Machine-learning estimates, not calculations

We ran ML-predicted r2SCAN+rVV10 on Be(0001)/Al-ended Nb2AlC(0001) (remark: this method has passed no lab check, and failed one on pairs that react) and found that its work of separation (WoS) is 2.7 J/m2.

When Fm-3m PbS(111) on P63mc CdS(11-20) is calculated with ML-predicted r2SCAN+rVV10, the work of interfacial separation is 0.4 J/m2.